Calculated results with some random noise added

compound; case; method; remark; complex binding energy with E_F at the host's own trapped hole's level [eV]
monoclinic HfO2; Mg on the Hf site next to N on the O site; approximate HSE06; "the host may rearrange around Mg_Hf–N_O(+5); Mg_Hf–N_O(+5) may not be converged; the host may rearrange around Mg_Hf(+2); the host may rearrange around N_O(+6); N_O(+6) may not be converged"; 1.49